According to ML-r2SCAN, Sr$_3$Zn$_4$In$_2$ (C2/m) has a C$_{66}$ of 27 GPa.
At the ML-r2SCAN level, Li$_6$Nb$_2$O$_7$ (P$\bar{1}$) shows a C$_{66}$ of 82 GPa.
At the ML-r2SCAN level, AlPdSn$_4$ (P4/mmm) shows a C$_{66}$ of 17 GPa.
According to ML-r2SCAN, Ca$_2$PdZn$_3$Ga$_4$ (P$\bar{4}$m2) has a C$_{66}$ of 28 GPa.
According to ML-r2SCAN, ScY$_2$Ni$_2$B$_2$N$_3$ (I4/mmm) has a C$_{66}$ of 158 GPa.
At the ML-r2SCAN level, Sr6MgSc4O5 (Cmcm) shows a C$_{66}$ of 26 GPa.
According to ML-r2SCAN+rVV10, SiH$_7$ClCuTa$_2$O$_6$ (Pnma) has a C$_{66}$ of 27 GPa.
According to ML-r2SCAN, Fe$_8$IrIn$_2$ (Immm) has a C$_{66}$ of 81 GPa.
According to ML-r2SCAN, Y$_3$Mg$_4$Au$_4$ (Immm) has a C$_{66}$ of 45 GPa.
According to ML-r2SCAN+rVV10, F10H16Ag2I4P4 (P-1) has a C$_{66}$ of 5 GPa.
At the ML-r2SCAN level, Pt$_2$Cu (Pmma) shows a C$_{66}$ of 92 GPa.
According to ML-r2SCAN+U, In$_2$VMoO$_6$ (P2$_1$) has a C$_{66}$ of 68 GPa.